Estimated by a model fitted to DFT

compound	functional	remark	work of separation per unit area [J/m^2]
film of Re(0001) on trigonal GeO2(10-10)	estimated r2SCAN+rVV10	this method failed a lab check: work of separation	3.23
film of TmTl(110) on Ru2Si(100)	estimated r2SCAN+rVV10	-	3.65